Calculated results with some random noise added

* 2H-AlN, Y_Al: approximate DFT-HSE06 transition level above valence band (+1/0) 0.17 eV
* zincblende Si0.5Ge0.5 in F-43m, no. 216, V_Ge–P_Si complex, long-range-ordered alloy: approximate DFT-HSE06 (remark: P_Si–v_Ge(-1) can rearrange into a lower defect; P_Si–v_Ge(-2) can rearrange into a lower defect) transition level above valence band (-1/-2) 0.52 eV
* θ-Al2O3 in C2/m, no. 12, Mg_Al: approximate DFT-HSE06 transition level above valence band (0/-1) 1.13 eV
* wurtzite ZnO in P63mc, Ag on Zn's site next to N on O's site: approximate DFT-HSE06 (remark: at or just beyond a band edge in HSE06) transition level above valence band (-1/-2) 2.81 eV
* zincblende GaAs in F-43m, no. 216, Te_As–N_As complex: approximate DFT-HSE06 (remark: the host may rearrange around N_As–Te_As(-1); at or just beyond a band edge in HSE06) transition level above valence band (+1/-1) 1.18 eV
* ordered Hf0.5Zr0.5O2 in Pc, no. 7, Y_Hf–Y_Hf complex, long-range-ordered alloy: approximate DFT-HSE06 (remark: the host may rearrange around Y_Hf–Y_Hf(+2); the host may rearrange around Y_Hf–Y_Hf(+1)) transition level above valence band (+2/+1) 0.57 eV
* 4H-SiC in P63mc, Al on Si's site next to vanadium (V, which isn't a vacancy) on Si's site: approximate DFT-HSE06 transition level above valence band (0/-1) 1.45 eV
* HfO2 in Pca21, N on O's site: approximate DFT-HSE06 transition level above valence band (0/-1) 1.93 eV
* alpha-quartz SiO2, Mg_Si–Al_Si complex: approximate DFT-HSE06 (remark: Al_Si–Mg_Si(-3) may not be converged) transition level above valence band (-2/-3) 5.27 eV
* monoclinic ZrO2 in P21/c, no. 14, O_i–Nb_Zr complex: approximate DFT-HSE06 (remark: Nb_Zr–O_i(-3) is lower with its parts further apart; the host may rearrange around Nb_Zr–O_i(-3)) transition level above valence band (-2/-3) 4.84 eV
* hexagonal La2O3, O_i–Al_La complex: approximate DFT-HSE06 transition level above valence band (+1/0) 0.95 eV
* rutile (TiO2), Nb_Ti–F_O complex: approximate DFT-HSE06 (remark: sensitive to the host's soft mode) transition level above valence band (+2/+1) 2.72 eV